# Machine-learning estimates for possibly hypothetical materials

Calculations on melt-quenched amorphous Hf0.82B0.12Si0.06 with ML-DFT (r2SCAN) (remark: a learned potential made the glass) yield a mean coordination of 11.8.
Calculations on glassy Si3B (2.412 g/cc) with ML-r2SCAN+rVV10 (remark: a learned potential made the glass; the potential biases the coordination) yield a mean coordination of 4.3.
Calculations on melt-quenched amorphous Zr0.63Cu0.19Ti0.18 with ML-DFT (r2SCAN) (remark: a learned potential made the glass) yield a mean coordination of 12.2.
With ML-r2SCAN+rVV10, we obtain for glassy H0.42B0.25N0.17Nb0.16 (2.376 g/cc) (remark: a learned potential made the glass; the potential biases the coordination) a mean coordination of 4.7.
Calculations on glassy Zr0.38Se0.37Al0.21Sb0.04 with ML-r2SCAN+rVV10 (remark: a learned potential made the glass) yield a mean coordination of 7.8.
With ML-r2SCAN+rVV10, we obtain for glassy Y0.58H0.22C0.14N0.06 (2.634 g/cc) (remark: a learned potential made the glass; the potential biases the coordination) a mean coordination of 6.7.
Calculations on amorphous Fe30B51Ti19 with ML-DFT (r2SCAN) (remark: a learned potential made the glass) yield a mean coordination of 10.9.
Calculations on glassy Se0.74As0.26 with ML-r2SCAN+rVV10 (remark: a learned potential made the glass) yield a mean coordination of 2.2.
Calculations on amorphous Ge23P12Ga20Se45 with ML-r2SCAN+rVV10 (remark: a learned potential made the glass) yield a mean coordination of 3.2.
With ML-r2SCAN+rVV10, we obtain for glassy As0.33Si0.3S0.24Te0.13 (remark: a learned potential made the glass) a mean coordination of 2.9.
Calculations on glassy Te0.72As0.28 with ML-r2SCAN+rVV10 (remark: a learned potential made the glass) yield a mean coordination of 2.4.
Calculations on glassy Hf0.88N0.12 with ML-DFT (r2SCAN) (remark: a learned potential made the glass) yield a mean coordination of 11.5.
With ML-DFT (r2SCAN), we obtain for glassy Si0.56W0.35Hf0.09 (remark: a learned potential made the glass) a mean coordination of 10.9.
With ML-r2SCAN+rVV10, we obtain for glassy Te0.43Mg0.27P0.19Se0.11 (remark: a learned potential made the glass) a mean coordination of 3.5.
Calculations on glassy S0.38Te0.34Zr0.16Ge0.12 with ML-r2SCAN+rVV10 (remark: a learned potential made the glass) yield a mean coordination of 3.2.
With ML-r2SCAN+rVV10, we obtain for glassy Si0.36Se0.35Hf0.29 (remark: a learned potential made the glass) a mean coordination of 5.7.
Calculations on amorphous Ge25Te37In38 with ML-r2SCAN+rVV10 (remark: a learned potential made the glass) yield a mean coordination of 3.5.
With ML-r2SCAN+rVV10, we obtain for glassy H0.52C0.23Te0.16N0.09 (2.577 g/cc) (remark: a learned potential made the glass; the potential biases the coordination) a mean coordination of 3.7.
With ML-r2SCAN+rVV10, we obtain for glassy silicon-carbon (86 at.% Si and 14 at.% C, 2.454 g/cc) (remark: a learned potential made the glass; the potential biases the coordination) a mean coordination of 4.0.
Calculations on glassy B0.77Si0.18Ni0.05 (2.234 g/cc) with ML-r2SCAN+rVV10 (remark: a learned potential made the glass; the potential biases the coordination) yield a mean coordination of 5.5.
With ML-r2SCAN+rVV10, we obtain for amorphous As35Ge38Te20Se7 (remark: a learned potential made the glass) a mean coordination of 3.1.
Calculations on melt-quenched amorphous Co0.65P0.25Ni0.1 with ML-DFT (r2SCAN) (remark: a learned potential made the glass) yield a mean coordination of 11.7.
Calculations on melt-quenched amorphous Ir0.67B0.13Ni0.1Nb0.1 with ML-DFT (r2SCAN) (remark: a learned potential made the glass) yield a mean coordination of 11.6.
With ML-r2SCAN+rVV10, we obtain for glassy S0.37Sb0.32Ge0.21Te0.1 (remark: a learned potential made the glass) a mean coordination of 2.8.
With ML-r2SCAN+rVV10, we obtain for amorphous Sb37Ge14Sn10Se39 (remark: a learned potential made the glass) a mean coordination of 2.9.
With ML-r2SCAN+rVV10, we obtain for amorphous Ge17Si6As55Se22 (remark: a learned potential made the glass) a mean coordination of 3.0.
Calculations on amorphous Ni64C30N6 at 2.227 g/cm³ with ML-r2SCAN+rVV10 (remark: a learned potential made the glass; the potential biases the coordination) yield a mean coordination of 7.0.
With ML-r2SCAN+rVV10, we obtain for glassy silicon-carbon (85 at.% Si and 15 at.% C, 2.154 g/cc) (remark: a learned potential made the glass; the potential biases the coordination) a mean coordination of 3.9.
Calculations on glassy Sb0.68Te0.23Ge0.09 with ML-r2SCAN+rVV10 (remark: a learned potential made the glass) yield a mean coordination of 2.9.
With ML-r2SCAN+rVV10, we obtain for amorphous silicon-carbon-hydrogen (39 at.% Si, 45 at.% C and 16 at.% H, 1.889 g/cc) (remark: a learned potential made the glass; the potential biases the coordination) a mean coordination of 3.8.
With ML-DFT (r2SCAN), we obtain for melt-quenched amorphous Co0.51Mg0.33Ti0.16 (remark: a learned potential made the glass) a mean coordination of 12.4.
Calculations on glassy Si0.53Ge0.3Y0.17 with ML-r2SCAN+rVV10 (remark: a learned potential made the glass) yield a mean coordination of 6.4.